{"compound": "Fe2I2O7", "space_group": "P-1, No. 2", "system": "(-111) face, from the bulk band edges", "method": "ML-r²SCAN+U", "ionization potential (IP) [eV]": 5.63}
{"compound": "Zr2HfN", "space_group": "Cmc21, No. 36", "method": "ML-PBEsol + spin-orbit coupling", "bulk resistivity at room temperature [μΩ-cm]": 64}
{"compound": "monolayer MoSe2 on Rh(111)", "method": "ML-r²SCAN+rVV10 with HSE06 band edges", "remark": "this method failed a lab check", "ΦBn [eV]": 0.92}
{"compound": "LiCl(100) on CaCd2As2(0001)", "method": "ML-r²SCAN+rVV10 with HSE06 band edges", "valence band offset (LiCl relative to CaCd2As2) [eV]": -4.07}
{"compound": "RhTaO3", "space_group": "R3c, No. 161", "system": "(01-12) face", "method": "ML-r2SCAN meta-GGA", "specific surface energy [J m-2]": 1.20}
{"compound": "BaAl4S7", "space_group": "Pmn21", "system": "Cs on Ba's site", "method": "ML-r²SCAN with HSE06 band edges", "remark": "further charges may be stable", "(0/-) charge transition level above the VBM [eV]": 0.96}
{"compound": "ZrIrZn", "space_group": "Pnma", "method": "ML-r2SCAN meta-GGA", "shear modulus G [GPa]": 41.4}
{"compound": "amorphous lanthanum barium oxide (La0.86Ba0.14O1.43)", "method": "ML-r²SCAN+rVV10", "remark": "a learned potential made the glass", "mass density ρm [g/cm3]": 6.01}